{"compound": "TaCu", "space_group": "Cmcm", "method": "ML-DFT (r2SCAN)", "theoretical density [g/cc]": 13.7}
{"compound": "Co11Cu15Ni6", "space_group": "R3m", "method": "ML-DFT (r2SCAN)", "theoretical density [g/cc]": 9.2}
{"compound": "Ra3LaIrO6", "space_group": "R-3c", "method": "ML-DFT (r2SCAN)", "theoretical density [g/cc]": 9.3}
{"compound": "Ac4GeTe3", "space_group": "Cmmm", "method": "ML-r2SCAN+rVV10", "theoretical density [g/cc]": 7.73}